- NaZnIn7Ag12Sn (R3): ML-r2SCAN width of hyperbolic range 0.000 eV